Calculated results with some random noise added

1. HfZrO4 (space group Pc), C on O's site next to Mg on Hf's site, an ordered alloy: approximate HSE06 hybrid DFT charge-state transition level (4-/2-) referenced to the VBM 3.67 eV